ML estimates for known or invented materials (not first-principles results)

With an ML model of the study of adsorption in HSE06+D4 (starting from r2SCAN's structures), we obtain for the (100) surface of Na16TaSb8As7O48 in P1 a ΔE_C* (HSE06+D4) of 3.96 eV.
With ML-r2SCAN with HSE06 band edges, we obtain for Ho replacing In (Ho_{In}) in indium arsenide in F-43m, #216 (at the defect's most favorable μ limit) (remark: further charges may be stable) a ΔH_f (E_F = E_VBM + E_g/2) of 1.59 eV.
With ML-RPBE, we obtain for the (001) surface of YPt3Cu6 in C2/m a RPBE ΔE_ads(*H) of -0.38 eV.
With ML-r2SCAN with HSE06's shift, we obtain for amorphous Si67Ta18Zr15 oxide (remark: a learned potential made the glass; this method failed a lab check) an estimated E_g (Tauc) of 5.45 eV.